Predictions of a model fitted to DFT for known or invented materials.

ML-HSE06 gives interstitial O in Cr2O3 [Ia-3] (remark: further charges may be stable) a charge-state transition level (+1/0) referenced to the VBM of 0.62 eV.
ML-HSE06 predicts that O vacancy in YBi(BO3)2 [R-3] (remark: further charges may be stable) has a charge-state transition level (+1/0) referenced to the VBM of 3.00 eV.
ML-r2SCAN with HSE06 band edges gives a P-on-Li antisite defect (P_Li) in K2LiP [Cmcm] (remark: further charges may be stable) a charge-state transition level (+1/0) referenced to the VBM of 0.72 eV.
ML-DD-RSH-CAM predicts that O vacancy in Mg3Ga14O24 [Cm] (remark: further charges may be stable) has a charge-state transition level (+1/0) referenced to the VBM of 4.29 eV.
ML-HSE06 gives a Mg-on-U substitution (Mg_U) in UVS3 [Pnma] (remark: further charges may be stable) a charge-state transition level (+1/0) referenced to the VBM of 0.22 eV.
ML-HSE06 gives Fe on Hf's site in HfO2 [P21/c] (remark: further charges may be stable) a charge-state transition level (+1/0) referenced to the VBM of 0.34 eV.
ML-HSE06 gives interstitial I in PaO2I [Cmcm] (remark: further charges may be stable) a charge-state transition level (+1/0) referenced to the VBM of 1.25 eV.
ML-HSE06 predicts that a Ti-on-Zn substitution (Ti_Zn) in ZnTa2O6 [P42/mnm] (remark: further charges may be stable) has a charge-state transition level (+1/0) referenced to the VBM of 3.93 eV.
ML-DD-RSH-CAM gives F vacancy in FrGaF4 [Pnma] (remark: further charges may be stable) a charge-state transition level (+1/0) referenced to the VBM of 8.71 eV.
ML-r2SCAN+rVV10 with HSE06 band edges gives a Si-on-P antisite defect (Si_P) in Sr2GaSiP [P21/m] (remark: further charges may be stable) a charge-state transition level (+1/0) referenced to the VBM of 0.15 eV.
ML-HSE06 predicts that a S-on-Sb substitution (S_Sb) in RbSb2 [C2/m] (remark: further charges may be stable) has a charge-state transition level (+1/0) referenced to the VBM of 0.27 eV.
ML-r2SCAN with HSE06 band edges gives a vanadium-on-Bi substitution in Bi2Si2O7 [C2/m] (remark: further charges may be stable) a charge-state transition level (+1/0) referenced to the VBM of 1.41 eV.
ML-DD-RSH-CAM predicts that Al on Ge's site in BaGeB2S6 [P1] (remark: further charges may be stable) has a charge-state transition level (+1/0) referenced to the VBM of 0.49 eV.
ML-r2SCAN with HSE06 band edges predicts that the Zn vacancy (V_Zn) in ZnSnAsP [I212121] (remark: further charges may be stable) has a charge-state transition level (+1/0) referenced to the VBM of 0.33 eV.
ML-HSE06 gives a La-on-Sr substitution (La_Sr) in SrHg2O2Cl2 [P21/c] (remark: further charges may be stable) a charge-state transition level (+1/0) referenced to the VBM of 2.89 eV.
ML-r2SCAN with HSE06 band edges gives the F vacancy (V_F) in Ba2O(N3)F [C2/c] (remark: further charges may be stable) a charge-state transition level (+1/0) referenced to the VBM of 3.36 eV.
ML-HSE06 predicts that the H interstitial (H_i) in Rb2PdF6 [Fm-3m] (remark: further charges may be stable) has a charge-state transition level (+1/0) referenced to the VBM of 2.16 eV.
ML-HSE06 gives a P-on-S substitution (P_S) in PdGeS3 [C2/m] (remark: further charges may be stable) a charge-state transition level (+1/0) referenced to the VBM of 0.65 eV.
ML-r2SCAN with HSE06 band edges gives a F-on-O substitution (F_O) in Ca3In2Si3O12 garnet (remark: further charges may be stable) a charge-state transition level (+1/0) referenced to the VBM of 4.94 eV.
ML-r2SCAN+rVV10 with HSE06 band edges predicts that the Zn self-interstitial (Zn_i) in ZnSe [P63mc] (remark: further charges may be stable) has a charge-state transition level (+1/0) referenced to the VBM of 1.85 eV.
ML-HSE06 gives Sb on Ge's site in Ta2MgGeTeSe3 [Cm] (remark: further charges may be stable) a charge-state transition level (+1/0) referenced to the VBM of 0.72 eV.
ML-HSE06 predicts that the H interstitial (H_i) in TiGeO4 [Cmmm] (remark: further charges may be stable) has a charge-state transition level (+1/0) referenced to the VBM of 2.87 eV.
ML-r2SCAN with HSE06 band edges gives the Sc self-interstitial (Sc_i) in HgSc2S4 [Fd-3m] (remark: further charges may be stable) a charge-state transition level (+1/0) referenced to the VBM of 1.19 eV.
ML-r2SCAN+rVV10 with HSE06 band edges gives a vanadium-on-Zn substitution in Mg2CdZnSe4 [I-42m] (remark: further charges may be stable) a charge-state transition level (+1/0) referenced to the VBM of 1.81 eV.